| Crystal | Functional | Remark | Result |
|---|---|---|---|
| In0.3125Ga0.6875As0.3125Sb0.6875/In0.9375Al0.0625As0.4375P0.5625 interface, pseudomorphic on InP(001) | ML-HSE06 + spin-orbit coupling | this method failed a lab check | CBO (In0.9375Al0.0625As0.4375P0.5625 relative to In0.3125Ga0.6875As0.3125Sb0.6875) -0.27 eV |
| AlAs/In0.5625Al0.4375P interface, pseudomorphic on Ge(110) | ML-HSE06 + spin-orbit coupling | this method failed a lab check | CBO (In0.5625Al0.4375P relative to AlAs) 0.04 eV |
| MgS/AlAs0.0625P0.9375 interface, pseudomorphic on GaAs(001) | ML-HSE06 + spin-orbit coupling | this method failed a lab check | CBO (AlAs0.0625P0.9375 relative to MgS) -0.65 eV |
| Al0.0625Ga0.9375P/Al0.3125Ga0.6875P interface, pseudomorphic on GaAs0.19P0.81(110) | ML-HSE06 + spin-orbit coupling | this method failed a lab check | CBO (Al0.3125Ga0.6875P relative to Al0.0625Ga0.9375P) -0.14 eV |
| In0.5Al0.5As0.8125Sb0.1875/ZnSe0.8125Te0.1875 interface, pseudomorphic on GaAs(001) | ML-HSE06 + spin-orbit coupling | this method failed a lab check | CBO (ZnSe0.8125Te0.1875 relative to In0.5Al0.5As0.8125Sb0.1875) 0.07 eV |
| InAs/In0.0625Ga0.9375As0.3125Sb0.6875 interface, pseudomorphic on InAs0.6875Sb0.3125(001) | ML-HSE06 + spin-orbit coupling | this method failed a lab check | CBO (In0.0625Ga0.9375As0.3125Sb0.6875 relative to InAs) 0.45 eV |
| In0.875Ga0.125As0.375P0.625/In0.5625Al0.4375As on AlAs0.375Sb0.625(001) | ML-HSE06 + spin-orbit coupling | this method failed a lab check | CBO (In0.5625Al0.4375As relative to In0.875Ga0.125As0.375P0.625) 0.28 eV |
| In0.5Ga0.5As/Cd0.6875Mg0.3125S0.625Se0.375 interface, pseudomorphic on InP(001) | ML-HSE06 + spin-orbit coupling | this method failed a lab check | CBO (Cd0.6875Mg0.3125S0.625Se0.375 relative to In0.5Ga0.5As) 0.31 eV |
| Si0.21875Ge0.78125/Ge0.90625Sn0.09375 interface, pseudomorphic on Si0.59375Ge0.40625(001) | ML-HSE06 + spin-orbit coupling | this method failed a lab check | CBO (Ge0.90625Sn0.09375 relative to Si0.21875Ge0.78125) -0.02 eV |
| In0.25Ga0.75As0.25Sb0.75/InP interface, pseudomorphic on In0.5Al0.5As(001) | ML-HSE06 + spin-orbit coupling | this method failed a lab check | CBO (InP relative to In0.25Ga0.75As0.25Sb0.75) -0.21 eV |
| InP/In0.3125Ga0.6875Sb interface, pseudomorphic on In0.125Ga0.875As(001) | ML-HSE06 + spin-orbit coupling | this method failed a lab check | CBO (In0.3125Ga0.6875Sb relative to InP) 0.18 eV |
| InAs/In0.625Al0.375P0.6875Sb0.3125 interface, pseudomorphic on In0.09Ga0.91As(001) | ML-HSE06 + spin-orbit coupling | this method failed a lab check | CBO (In0.625Al0.375P0.6875Sb0.3125 relative to InAs) 0.88 eV |